GaSb/InAlAs (In fraction 0.75) grown on In₀.₈₇₅Al₀.₁₂₅As(001) by ML-HSE06+SOC (remark: this method failed a lab check) -> electron barrier from the first layer into the second -0.65 eV
Al0.625Ga0.375N/In0.125Ga0.875N on Al0.1875Ga0.8125N(0001) by ML-HSE06+SOC (remark: this method failed a lab check) -> electron barrier from the first layer into the second -1.12 eV
MgSe0.75Te0.25/CdS on GaAs(110) by ML-HSE06+SOC (remark: this method failed a lab check) -> electron barrier from the first layer into the second -0.97 eV
In₀.₅Ga₀.₅As₀.₅₆₂₅P₀.₄₃₇₅/InAlP (In fraction 0.375) grown on GaAs(001) by ML-HSE06+SOC (remark: this method failed a lab check) -> electron barrier from the first layer into the second 0.18 eV